C$_{P}$ in Ca$_3$P$_{14}$ (space group P2$_1$/c) was studied in ML-DFT-HSE06 (remark: further charges may be stable), where its charge-state transition level (1−/0) referenced to the VBM equals 0.66 eV.

Cd$_{Se}$ in ordered Cd$_{0.5}$Mg$_{0.5}$Se (space group I$\bar{4}$2d) was studied in ML-DFT-HSE06 (remark: further charges may be stable), where its charge-state transition level (1−/0) referenced to the VBM equals 2.75 eV.

Within ML-DD-RSH-CAM, Mg$_{Al}$ in aluminum tantalate (space group C2/m) (remark: further charges may be stable) is found to have a charge-state transition level (1−/0) referenced to the VBM of 2.05 eV.

Within ML-DD-RSH-CAM, C on O's site in SrZr4(AsO4)6 (space group R-3) (remark: further charges may be stable) is found to have a charge-state transition level (1−/0) referenced to the VBM of 5.79 eV.

Within ML-DFT-HSE06, H$_{i}$ in O$_7$SeTe$_2$ (space group Pmn2$_1$) (remark: further charges may be stable) is found to have a charge-state transition level (1−/0) referenced to the VBM of 2.42 eV.

Within ML-DFT-HSE06, H vacancy in As(HSeO3)(SeO3) (space group Cc) (remark: further charges may be stable) is found to have a charge-state transition level (1−/0) referenced to the VBM of 1.08 eV.

Within ML-r2SCAN with HSE06 band edges, B$_{O}$ in sodium orthoniobate (space group C2/c) (remark: further charges may be stable) is found to have a charge-state transition level (1−/0) referenced to the VBM of 3.72 eV.

Within ML-DD-RSH-CAM, Cu$_{Mg}$ in kesterite-type copper magnesium tin selenide (remark: further charges may be stable) is found to have a charge-state transition level (1−/0) referenced to the VBM of 0.83 eV.

Rb$_{V}$ in Rb$_3$Se$_3$TeV (space group Pnma) was studied in ML-r2SCAN+rVV10 with HSE06 band edges (remark: further charges may be stable), where its charge-state transition level (1−/0) referenced to the VBM equals 1.04 eV.

N$_{O}$ in cuprite (cuprous oxide) was studied in ML-DFT-HSE06 (remark: further charges may be stable), where its charge-state transition level (1−/0) referenced to the VBM equals 0.53 eV.

Within ML-DFT-HSE06, Fe$_{Ga}$ in Ba$_2$GaTe$_5$Y (space group Cmc2$_1$) (remark: further charges may be stable) is found to have a charge-state transition level (1−/0) referenced to the VBM of 0.52 eV.

Pr$_{Mg}$ in Mg$_2$P$_4$SiSn (space group I$\bar{4}$) was studied in ML-r2SCAN with HSE06 band edges (remark: further charges may be stable; 4f levels left out), where its charge-state transition level (1−/0) referenced to the VBM equals 2.20 eV.